A fitted model's guesses for possibly hypothetical materials (not first-principles results)

## HgBeSe2 [I-42d]
ML-DD-r2SCANH with spin-orbit coupling results
DD-r²SCANH direct–fundamental gap difference Eg,dir − Eg: 0.00 eV

## SnTeSe [C2/m]
ML-r2SCAN+rVV10 results
mass density: 6.1 g/cm3